Estimates, from a fitted model

For each compound: ML-estimated formation enthalpy [eV per atom]; ML-estimated bulk modulus [GPa]; ML-estimated modulus of elasticity [GPa]; ML-estimated fusion temperature [K]; ML-estimated θ_D [K]
SeS3 0.00 11 17.9 391 168
ErIO -2.99 41 61 1727 201
lithium cobalt niobium oxide Li4CoNbO6 -2.33 120 185 1514 612
indium sulfide InS2 -0.58 52 60 1121 248
neodymium dysprosium cobalt telluride Nd0.9Dy0.1CoTe2.985 -0.90 58 73 1379 206
V3Al2 intermetallic -0.24 140 189 1709 504
cubic strontium nitride Sr3N2 (space group Ia-3) -0.69 61 68 1529 287
ZnC3 0.44 60 82 1127 378
triclinic Sb4S10 (space group P-1) -0.21 19 30.1 669 203
monoclinic BrLiO3 (space group P21/m) -0.73 29 46.4 564 317
cubic Al2VGa intermetallic (space group Fm-3m) -0.28 120 216 1496 577
In4B6S15 -0.58 31 42.4 967 258
Ru2Tm intermetallic -0.34 180 138 2123 251
FeMn2 -0.04 130 209 1535 443
europium magnesium oxide Eu0.9Mg0.1O -3.13 110 137 2153 353
Ni2OsAl intermetallic -0.31 230 223 1728 355
FeGePd2 -0.37 160 104 1283 244
lanthanum titanium tin oxide La2Ti2SnO9 -3.26 140 184 1847 461
AgAsS (space group Pnma) -0.11 50 37.8 898 186
Cd2Ge 0.01 59 66 711 231
lithium cadmium nitride LiCdN -0.21 100 149 1249 429
scandium germanide Sc5Ge3 -0.96 90 164 2257 427
lithium neodymium oxide LiNdO2 -3.11 110 136 1932 416
lithium strontium nitride LiSrN -0.60 60 76 1256 372
osmium palladium selenide Os3Pd2Se10 -0.36 69 78 1265 217
calcium manganese boride Ca3MnB3 -0.29 69 93 1423 439
NiSi3 -0.21 130 172 1127 542
Y2Mn3Al12Cr6Sn3 -0.31 100 166 1422 420
chromium gallium oxide Cr1.62Ga0.38O3 -2.36 220 265 2293 659
LuFe5 -0.09 130 170 1665 352
Bi4Ge2.13Si0.87O12 -1.79 69 103 1347 328
potassium silver sulfide KAgS -0.79 33 41.0 1075 224